Calculated results with some random noise added

HfO2 in Pca21, F on O's site next to a vacancy of O / approximate HSE / (+1/0) CTL above the VBM: 3.99 eV
cubic Y2O3, Ge_Y-Zr_Y complex / approximate HSE (remark: some electrons of Ge_Y(-2) may be the host's own) / binding energy of the complex ((Ge_Y–Zr_Y) (q = -2) formed from Ge_Y (q = -2) + Zr_Y (q = 0), energy cost of separating the pair): 0.98 eV
BN in F-43m, C on B's site next to S on N's site / approximate HSE (remark: C_B–S_N(0) can rearrange into a lower defect; C_B–S_N can rearrange into a lower defect) / binding energy of the complex (neutral pair from neutral constituents, energy cost of separating the pair): 2.47 eV
low quartz (SiO2), C_O-Cu_i complex / approximate HSE (remark: C_O–Cu_i(+3) may not be converged; the host may rearrange around C_O–Cu_i(+3)) / (+3/+2) CTL above the VBM: 0 eV
gallium nitride GaN, Mn_Ga-V_Ga complex / approximate HSE / (+1/0) CTL above the VBM: 0.45 eV
3C-SiC, Cl hopping between interstitial positions, 1- charge state / approximate r²SCAN (remark: At the lowest form or the saddle a carrier is only weakly bound, and spreads over much of the supercell) / energy barrier for three-dimensional migration: 1.59 eV
alpha-quartz GeO2, Hf_Ge-Hf_Ge complex / approximate HSE / binding energy of the complex ((Hf_Ge–Hf_Ge) (q = +1) formed from Hf_Ge (q = 0) + Hf_Ge (q = +1), energy cost of separating the pair): 0.18 eV
magnesium oxide MgO, H hopping between interstitial positions, 1+ charge state / approximate r²SCAN / energy barrier for three-dimensional migration: 0.4 eV
α-Al2O3 in R-3c, C on Al's site next to C on Al's site / approximate HSE (remark: C_Al–C_Al(-6) may not be converged; the host may rearrange around C_Al(-3)) / binding energy of the complex ((C_Al–C_Al) (q = -6) formed from C_Al (q = -3) + C_Al (q = -3), energy cost of separating the pair): 2.89 eV
2H-MoS2, Nb_Mo-V_S complex / approximate HSE / (0/−1) CTL above the VBM: 0.02 eV
m-ZrO2, N_O-F_i complex / approximate HSE (remark: N_O–F_i(+4) can rearrange into a lower defect; the host may rearrange around N_O–F_i(+4); N_O–F_i(+3) can rearrange into a lower defect; the host may rearrange around N_O–F_i(+3); N_O–F_i can rearrange into a lower defect) / (+4/+3) CTL below the CBM: 4.3 eV